Approximate values from a learned model for possibly hypothetical materials.

With ML-r2SCAN, we obtain for a-Zn0.96Si0.04O1.04 (remark: a learned potential made the glass) a total dielectric constant (electronic + ionic) of 11.7.
With ML-r2SCAN+rVV10, we obtain for monoclinic Ba2GeAs2(11-1) surface (P21/c) an ionization potential of 3.07 eV.
With ML-r2SCAN with hybrid band edges, we obtain for a-La0.6Zr0.4O1.7 on GaN (remark: a learned potential made the glass; this method failed a lab check) a conduction band discontinuity (La0.6Zr0.4O1.7 minus GaN) of 1.72 eV.
With ML-r2SCAN, we obtain for a Ni2Ga3/c-BN(001) Schottky contact an interfacial energy of 4.70 J m-2.
Calculations on a Sb(0001) contact to monolayer WSSe (S side down) with ML-r2SCAN+rVV10 with HSE06 band edges (remark: this method failed a lab check) yield an n-type barrier height of 0.26 eV.
With ML-r2SCAN+rVV10, we obtain for the NbN(100) (Fm-3m)/Ag2GeS3(010) (Cmc21) interface (remark: this method failed a lab check) a separation work of 1.33 J m-2.
With ML-r2SCANh, we obtain for trigonal SrRhTeO6 (P-31c) a total (electronic + ionic) dielectric constant of 10.0.
With ML-r2SCAN, we obtain for tetragonal CuSn2As3 (I4/mmm) a Drude plasma frequency of 6.63 eV.
With ML-r2SCAN, we obtain for a-Zn0.74Mg0.13Sn0.13O1.13 (remark: a learned potential made the glass) a total dielectric constant (electronic + ionic) of 12.7.
With ML-r2SCAN on a learned potential's paths, we obtain for Se diffusion via vacancies in monoclinic KTl2Cu6Se6 (P21) (path: the easiest) an activation barrier for hopping of 0.76 eV.
Calculations on a CaTi0.75Ge0.25O3/KTa0.5Nb0.5O3 heterostructure, pseudomorphic on LaScO3(001) with an ML model of a dielectric-dependent hybrid with spin–orbit coupling (remark: this method failed a lab check) yield a conduction-band offset (KTa0.5Nb0.5O3 minus CaTi0.75Ge0.25O3) of -0.50 eV.
With ML-r2SCAN, we obtain for tetragonal ZnSO4 (zinc sulfate) (P4212) a total (electronic + ionic) dielectric constant of 6.15.
With ML-r2SCAN, we obtain for monoclinic PdFe3B4 (Pm) a predicted energy gap of 0.00 eV.
With ML-r2SCAN, we obtain for a RuSb/c-BN(110) Schottky contact an interfacial energy of 3.64 J m-2.
With ML-r2SCAN+rVV10, we obtain for tetragonal CsCdIn3 (I4mm) a modulus of rigidity of 15.7 GPa.
With ML-r2SCAN+rVV10, we obtain for monolayer HfSe2 on Ti3C2Cl2 an unrelaxed interfacial cleavage energy of 0.24 J m-2.
With ML-r2SCAN, we obtain for BaGa2GeS6 (P1) (remark: without LO-TO splitting) an ω_max(Γ) of 418 cm⁻¹.
With ML-r2SCAN+rVV10, we obtain for amorphous hafnium boron germanium zirconium oxynitride (B/(Hf+B+Ge+Zr) = 0.26, Ge/(Hf+B+Ge+Zr) = 0.25, Zr/(Hf+B+Ge+Zr) = 0.15, N/(N+O) = 0.09) (remark: a learned potential made the glass) a formation energy of -2.74 eV atom⁻¹.
With ML-r2SCAN, we obtain for Y2Cu4NiGePt8 (Amm2) a B_0 of 182 GPa.
With ML-r2SCAN with HSE06 band edges, we obtain for antisite Ga on the Nb sublattice in tetragonal Sr2GaNbO6 (I4/m) (under the most favorable growth conditions for the defect) (remark: further charges may be stable) an energy of defect formation with the Fermi level at the gap centre of -0.76 eV.
Calculations on a-Zr0.6Ga0.4O1.8 on GaN with ML-r2SCAN with hybrid band edges (remark: a learned potential made the glass; this method failed a lab check) yield a conduction band discontinuity (Zr0.6Ga0.4O1.8 minus GaN) of 1.40 eV.
With ML-r2SCAN, we obtain for tetragonal Ba2Ag4Zn3In (P-4m2) a formation energy of -0.22 eV atom⁻¹.
With ML-r2SCAN+rVV10, we obtain for amorphous hafnium zirconium aluminum oxynitride (Zr/(Hf+Zr+Al) = 0.22, Al/(Hf+Zr+Al) = 0.2, N/(N+O) = 0.84) (remark: a learned potential made the glass) a ρ of 8.10 g/cm3.
Calculations on the (211) surface of In3Ga2 (P4/mbm) with ML-r2SCAN yield a surface energy γ of 0.40 J m-2.
With ML-r2SCAN+rVV10 with HSE06 band edges, we obtain for the Ce(001)–SrHfO3(001) interface an n-type barrier height of 0.97 eV.
With ML-r2SCAN+U, we obtain for monoclinic Cd3UPo2Br6 (C2/m) a hole eff. mass of 2.43 mₑ.
Calculations on the (0001) surface of Hf3Rh4Ag (R-3m) with ML-r2SCAN yield an electron work function of 4.20 eV.
Calculations on Se in an interstitial position in orthorhombic MgSiAsP (I212121) with an ML model of the study of a defect (r2SCAN, against HSE06's band edges) (remark: further charges may be stable) yield a defect formation energy for a midgap Fermi level, minimized over the allowed atomic chemical potentials of 2.92 eV.
With ML-r2SCAN with hybrid band edges, we obtain for a-V2Ti2O9 on GaN (remark: a learned potential made the glass; this method failed a lab check) a conduction band discontinuity (V2Ti2O9 minus GaN) of 0.53 eV.
With ML-r2SCAN+rVV10, we obtain for the Th(110) (Fm-3m)/NaLuS2(10-14) (R-3m) interface (remark: this method failed a lab check) a separation work of 1.02 J m-2.
Calculations on rhombohedral Sc8HfO4S3 (R-3m) with ML-HSE06 yield a predicted energy gap of 0.00 eV.
With ML-r2SCAN, we obtain for the (001) surface of La2SiO5 (C2/c) (from the bulk band edges) an ionization potential of 5.26 eV.